Crystal  Symmetry  Functional  Energy offset between the first and second valence bands [eV]
CsPaN2  R-3m, no. 166  ML-r2SCAN+rVV10  0.44